Neural-network predictions for real and hypothetical materials (not simulated directly):

Li2CoSnO4 [C2]
functional: ML-r2SCAN+U and HSE06
static k value: 15

Bi2Ti3O9 [Cc]
functional: ML-r2SCAN
static k value: 73

Sr2P2TeO9 [P-1]
functional: ML-r2SCAN
static k value: 11

HgBe3S4 [P-43m]
functional: ML-r2SCAN
static k value: 10

TcIrSi3 [Pbcn]
functional: ML-r2SCAN
static k value: 59

barium selenide [Fm-3m]
functional: ML-r2SCANh
static k value: 12

Sc(H2PO4)2·2H2O [P2_1/c]
functional: ML-r2SCAN+U+rVV10 and HSE06
static k value: 5.7

Ba4PtTi3O12 [R3m]
functional: ML-r2SCAN
static k value: 35

CaCu2ZrO4 [Cmme]
functional: ML-r2SCAN
static k value: 16

Sc9VP2O21 [Pmc2_1]
functional: ML-r2SCAN+U and HSE06
static k value: 16

Sr6Mg5Te2As3N11 [P-1]
functional: ML-r2SCAN
static k value: 16

Ba4CaRe2O12 [R-3m]
functional: ML-r2SCAN+U and HSE06
static k value: 26